Typical value at room temperature, ML-estimated band gap of InAs0.95Sb0.05: 0.38 eV